Calculated results with some random noise added

Compound, Space group, System, Theory, Remark, Result
bixbyite yttrium sesquioxide, -, "diffusion of interstitial Mo, doubly positive, unpaired electrons: 2", approximate r2SCAN meta-GGA, "If the spin changes on the way, to 4 unpaired electrons, the barrier in r2SCAN could be as low as 2.21 eV; If the spin changes on the way, to 4 unpaired electrons, the barrier in HSE06 could be as low as 2.28 eV", migration barrier (in all three dimensions) 2.41 eV
indium monophosphide, -, Cd_In-Be_In complex, approximate HSE06 hybrid DFT, the host may rearrange around Be_In–Cd_In(0), transition level above valence band (0/-2) 0.43 eV
elemental silicon, -, Sb_Si-B_Si complex, approximate HSE06 hybrid DFT, -, binding energy (positive if they attract) (B_Si(-1) + Sb_Si(+1) → B_Si–Sb_Si(0)) 0.87 eV
α-quartz SiO2, P3221, vacancy of O next to a vacancy of Si, approximate HSE06 hybrid DFT, a lower state of v_O–v_Si(+2) may be missing; v_O–v_Si(+2) may not be converged, transition level above valence band (+2/0) 1.84 eV
bixbyite diindium trioxide, "Ia-3, cubic", Sn_In-F_O complex, approximate HSE06 hybrid DFT, -, binding energy (positive if they attract) (F_O(+1) + Sn_In(+1) → F_O–Sn_In(+2)) -0.41 eV
aluminium nitride, -, V_N-Hf_Al complex, approximate HSE06 hybrid DFT, -, transition level above valence band (+3/+2) 0.62 eV
baddeleyite (zirconium(IV) oxide), -, Ti_Zr, approximate HSE06 hybrid DFT, -, transition level above valence band (-1/-2) 4.75 eV
zincblende boron nitride, -, "diffusion of interstitial Mn, doubly positive, unpaired electrons: 1", approximate HSE06 hybrid DFT, "If the spin changes on the way, to 3 unpaired electrons, the barrier in r2SCAN could be as low as 2.72 eV; If the spin changes on the way, to 3 unpaired electrons, the barrier in HSE06 could be as low as 2.59 eV", migration barrier (in all three dimensions) 2.63 eV